formula, space group, case, functional, IP [eV]
mercury gallium sulfide (HgGa2S2), P3m1, (11-20) surface, ML-r²SCAN, 5.6